The numbers that follow are not calculations or measurements: all are machine-learned estimates of what the specified method would give. Some random noise has been added.

In this work, the binding energy (separated minus paired, all defects neutral) for a pair of adjacent defects in C comprising an interstitial Zr atom and interstitial Pt at the ML-HSE06 level is about 4.5 eV.
If ML-r2SCAN is used for Nb(110) in contact with Ru-ended caesium chloride-type RuSi(111) across an interface containing 1/3 ML of B (remark: not checked against measurements), the resulting relaxed interfacial work of separation is 4.35 J/m2.
We consider In(101) on ZrC(110) (rock salt structure) with 7.5e14 atoms/cm² of C trapped beneath the film (remark: not checked against measurements), for which the ML-r2SCAN relaxed separation energy per unit area is about 0.3 J/m².
Modelling Sn(100) deposited over Mg at a coverage of 0.25 ML on Ni2B(101) (CuAl2 structure) (remark: not checked against measurements) with ML-r2SCAN, one finds that the relaxed work of separation (impurity left on the energetically preferred surface) is 1.8 J/m2.
The ML-HSE06 prediction for the interstitial-to-cluster binding energy of the vacancy-dopant cluster TeV in germanium after capturing one Fe atom in an interstitial position (remark: all defects neutral) is 3.26 eV.
With ML-HSE06, the interstitial trapping energy for interstitial N bound to the vacancy-dopant cluster SiV in germanium (remark: all defects neutral) is 3.92 eV.
For the neutral-pair binding energy (positive when the pair is more stable than its separate neutral parts) of the Ca-on-Sc substitution paired with N occupying one O site at nearest-neighbour distance in Sc2O3, ML-HSE06 yields about -0.2 eV.
